The numbers that follow are not calculations or measurements: all are machine-learned estimates of what the specified method would give. Some random noise has been added.

Density functional theory with ML-predicted r2SCAN puts the work of separation (relaxed separated slabs minus the joined interface, per unit area, with the impurity on its preferred side) for an interface holding 0.12 ML of H between Ni(001) and rock salt-type TaN(001) (remark: not checked against measurements) at 3.10 J/m².
With the ML-predicted r2SCAN functional, the interface segregation energy (referenced to the dopant inside the semiconductor, negative if the best interface site attracts it) for In on a host lattice site located at the Si(111)/NbNi3 boundary (remark: an idealized interface) works out to -0.98 eV.
Our ML-predicted r2SCAN+rVV10 estimate of the work of separation after relaxation for Ag(111)/Ni2B(112) (CuAl2 structure) with B at 1/3 monolayer coverage between film and substrate (remark: this method has passed no lab check, and failed one on pairs that react) is 2.89 J/m².
Method: ML-predicted HSE06; property: defect-defect binding energy; structure: substitutional Ba on the Ca site adjacent to C at a site normally held by F in CaF2 (Fm-3m) (remark: all defects neutral); value: about 0.2 eV.
Next is Ag(111) on SiO2(111) (α-cristobalite structure) with an amount of Cl equivalent to 0.73 ML where the two meet (remark: not checked against measurements), where ML-predicted r2SCAN puts the work of separation (relaxed, with the impurity staying on whichever surface gives the lower energy) at 0.08 J/m².
For As on the Si sublattice at the boundary between Si(001) and a film of NbCr2 (remark: an idealized interface), we find the ML-predicted r2SCAN interfacial dopant segregation energy to be -0.97 eV.
Density functional theory with ML-predicted r2SCAN puts the segregation energy per atom (most stable interface position minus a position inside the semiconductor) for the Al_i defect located at the Si(110)/ScGa3 boundary (remark: an idealized interface) at about -2.2 eV.
For zinc-blende AlAs containing O substituting for As and the Cl_As substitutional defect as nearest neighbours, the neutral binding energy (referenced to the two isolated neutral defects, positive if pairing is favoured) at the ML-predicted HSE06 level of theory is 1.06 eV.
Next is silicon with C at an interstitial site sitting right next to a single Mo interstitial, where ML-predicted HSE06 puts the complex binding energy (sum of the two neutral formation energies minus that of the neutral pair) at 1.3 eV.
The ML-predicted r2SCAN+rVV10 relaxed film-substrate work of separation for Pd(001) on β-silicon nitride-type Si3N4(0001) with S impurities at 5.3e14 cm⁻² trapped beneath the film (remark: this method failed its lab check) is 0.7 J/m².
The relaxed separation work for the Ti(0001)/HfC(001) (rock salt structure) interface after the addition of C at 0.20 monolayer coverage (remark: not checked against measurements), according to ML-predicted r2SCAN, is 3.1 J/m2.
Going by ML-predicted r2SCAN, the minimum segregation energy (interface minus semiconductor interior, at the most favourable site) for Be occupying one Si site at the interface that Si(001) forms with ScB2 (remark: an idealized interface) should be about -2.06 eV.
The ML-predicted r2SCAN+rVV10 data give the relaxed work of separation for Ag(111) deposited over N at 11.5 atoms per nm² on ZrN(001) (rock salt structure) (remark: this method has passed no lab check, and failed one on pairs that react) as about 0.7 J/m².
The table lists the ML-predicted HSE06 binding energy (separated minus paired, all defects neutral) for Cl occupying one S site with N occupying one S site as its nearest neighbour in zinc-blende ZnS as 3.45 eV.
If you need the interstitial trapping energy for an interstitial Ni atom trapped by the vacancy-centred In4V cluster in Ge (remark: all defects neutral), ML-predicted HSE06 gives 1.1 eV.
